Surrogate-model predictions for possibly hypothetical materials (not simulated directly)

Compound; Symmetry; Method; Shear modulus [GPa]
Pd5Pt6Al; Immm; ML-r2SCAN; 59
orthorhombic ScPt₃; Cmcm, orthorhombic; ML-r2SCAN; 81